| formula | theory | remark | result |
|---|---|---|---|
| zirconium(10-10) [P6<sub>3</sub>/mmc] on calcium oxide (100) [Fm-3m], lattice match 2 | ML-r2SCAN+rVV10 | this method failed a lab check | work per unit area to separate the interface into two free surfaces 1.30 J m-2 |
| tin(100)/ThH2-type diplatinum silicide (100) interface | ML-r2SCAN+rVV10 | this method failed a lab check | reversible work per unit area to separate the interface into two free surfaces 2.05 J m-2 |